a-SiO₂/a-HfO₂ (oxide layer: 75% Eu + 25% Tc) | ML-DFT (r2SCAN) (remark: a learned potential made the glass; this method failed a lab check; the HfO2 is largely crystalline) | threshold shift -0.368 V
amorphous SiO2/HfO2 with an oxide layer of 75% Ag and 25% Nd | ML-DFT (r2SCAN) (remark: a learned potential made the glass; this method failed a lab check; the HfO2 is largely crystalline) | threshold shift -0.888 V
amorphous SiO2/HfO2 with an oxide layer of 75% Mg and 25% P | ML-DFT (r2SCAN) (remark: a learned potential made the glass; this method failed a lab check; the HfO2 is largely crystalline) | threshold shift -0.314 V
a-SiO₂/a-HfO₂ (oxide layer: 50% Al + 50% U) | ML-DFT (r2SCAN) (remark: a learned potential made the glass; this method failed a lab check; the HfO2 is largely crystalline) | threshold shift -0.010 V